Zn₅Te₃Cl₄ (C2/m) | ML-DFT (r2SCAN) | electron effective mass: 0.33 m_e
Pb₂MgB₂O₆ (C2/m) | ML-DFT (r2SCAN) | electron effective mass: 0.57 m_e
Sn₂BeZnSb₄ (I4̄) | ML-HSE06 with spin-orbit coupling where it matters, over all directions | electron effective mass: 0.178 m_e
Y₂SeS₂ (P3̄m1) | ML-DFT (r2SCAN) | electron effective mass: 0.63 m_e
Cr2Ti2O7 (P-1) | ML-r2SCAN+U | electron effective mass: 3.8 m_e
Y2MgRhO6 (R3) | ML-DFT (r2SCAN) | electron effective mass: 9.1 m_e
N₁₄H₈Br₂ (P1̄) | ML-r2SCAN+rVV10 | electron effective mass: 4.8 m_e
MoNa₆N₄ (P6₃mc) | ML-DFT (r2SCAN) | electron effective mass: 1.09 m_e
C22H18Cu4I4N4S2 (P-1) | ML-r2SCAN+rVV10 | electron effective mass: 6.1 m_e
Pd₂Ag₃Cl₇ (C222₁) | ML-r2SCAN+U+rVV10 | electron effective mass: 2.61 m_e
Ra₄K₄Si₂₁P₃₂ (Pm) | ML-DFT (r2SCAN) | electron effective mass: 0.53 m_e
OsLaSr₂O₆ (R3̄) | ML-DFT (r2SCAN) | electron effective mass: 1.01 m_e
Na3Ag3Mo2S6F6 (R-3) | ML-DFT (r2SCAN) | electron effective mass: 3.1 m_e
gallium orthovanadate (I4̄) | ML-DFT (r2SCAN) | electron effective mass: 2.8 m_e
Ba3PuO6 (P21/c) | ML-r2SCAN+U | electron effective mass: 27.6 m_e
C₁₀H₈Si₂ (P2₁/c) | ML-r2SCAN+rVV10 | electron effective mass: 2.68 m_e